a-Sb46S30P24 by ML-r²SCAN with HSE06's shift (remark: a learned potential made the glass; this method failed a lab check) → estimated Tauc gap energy E_T 0.6 eV
a-P2O5-Y2O3 (44 mol% Y2O3, balance P2O5) by ML-r²SCAN with HSE06's shift (remark: a learned potential made the glass; this method failed a lab check) → estimated Tauc gap energy E_T 6.9 eV
a-As52Te26Ge22 by ML-r²SCAN with HSE06's shift (remark: a learned potential made the glass; this method failed a lab check) → estimated Tauc gap energy E_T 0.6 eV
amorphous Ir57B25Al14Na4 oxide by ML-r²SCAN with HSE06's shift (remark: a learned potential made the glass; this method failed a lab check) → estimated Tauc gap energy E_T 3.9 eV
a-Te0.6Ge0.4O2 by ML-r²SCAN with HSE06's shift (remark: a learned potential made the glass; this method failed a lab check) → estimated Tauc gap energy E_T 3.8 eV
a-SiO2-Y2O3-CaO (13.6 mol% Y2O3 and 11.4 mol% CaO, balance SiO2) by ML-r²SCAN with HSE06's shift (remark: a learned potential made the glass; this method failed a lab check) → estimated Tauc gap energy E_T 6.6 eV
amorphous Ge51Si17Se32 by ML-r²SCAN with HSE06's shift (remark: a learned potential made the glass; this method failed a lab check) → estimated Tauc gap energy E_T 0.8 eV
amorphous Si59Ta21Ni20 oxynitride with 31% N by ML-r²SCAN with HSE06's shift (remark: a learned potential made the glass; this method failed a lab check) → estimated Tauc gap energy E_T 3.8 eV
amorphous Al6Si74Se20 by ML-r²SCAN with HSE06's shift (remark: a learned potential made the glass; this method failed a lab check) → estimated Tauc gap energy E_T 1.5 eV
a-S32Se26Ge23Sb19 by ML-r²SCAN with HSE06's shift (remark: a learned potential made the glass; this method failed a lab check) → estimated Tauc gap energy E_T 1.5 eV
a-La2O3-BaO (40 mol% BaO, balance La2O3) by ML-r²SCAN with HSE06's shift (remark: a learned potential made the glass; this method failed a lab check) → estimated Tauc gap energy E_T 4.5 eV
a-TiO2-Bi2O3-HfO2-SiO2 (24.4 mol% HfO2, 16.3 mol% Bi2O3 and 11.6 mol% SiO2, balance TiO2) by ML-r²SCAN with HSE06's shift (remark: a learned potential made the glass; this method failed a lab check) → estimated Tauc gap energy E_T 3.9 eV
a-Ge43Te40As17 by ML-r²SCAN with HSE06's shift (remark: a learned potential made the glass; this method failed a lab check) → estimated Tauc gap energy E_T 0.4 eV
a-La2O3-ZrO2-BaO (39.7 mol% ZrO2 and 18.4 mol% BaO, balance La2O3) by ML-r²SCAN with HSE06's shift (remark: a learned potential made the glass; this method failed a lab check) → estimated Tauc gap energy E_T 5.1 eV
amorphous Al2O3-doped HfO2 (3.1 mol% Al2O3) by ML-r²SCAN with HSE06's shift (remark: a learned potential made the glass; this method failed a lab check) → estimated Tauc gap energy E_T 5.5 eV
a-Se67As23In10 by ML-r²SCAN with HSE06's shift (remark: a learned potential made the glass; this method failed a lab check) → estimated Tauc gap energy E_T 1.5 eV